ML-DFT (r2SCAN) predicts that PrSc2Si4 (Cmcm) has a lowest volume plasmon energy E_p of 15.5 eV.
ML-DFT (r2SCAN) predicts that PdAu2Si8 (P4/n) has a lowest volume plasmon energy E_p of 17.7 eV.